Estimated by a model fitted to DFT

The chlorine–silicon complex (Cl<sub>Si</sub>–Si<sub>C</sub>) in 4H-silicon carbide was studied in ML-HSE (remark: shallow levels aren't counted), where its transition level below conduction band (+1/0) equals 0.91 eV.
As on Hf's site next to I on O's site in monoclinic HfO2 (P21/c) was studied in surrogate HSE (remark: shallow levels aren't counted), where its transition level below conduction band (0/-2) equals 1.25 eV.
Within estimated HSE, Hf on Al's site next to interstitial Cr in θ-Al2O3 (C2/m) (remark: shallow levels aren't counted) is found to have a transition level below conduction band (+4/+3) of 6 eV.